Estimated by a model fitted to DFT

surrogate HSE06 run on beta-Si3N4 (space group P63/m), P_Si-Zn_Si pair (remark: shallow levels aren't counted) finished: transition level above valence band (+1/0) = 0.14 eV
estimated HSE06 run on hafnon (HfSiO4), Y on Hf's site next to Zn on Si's site (remark: shallow levels aren't counted) finished: E(+1/0) − E_VBM = 0.31 eV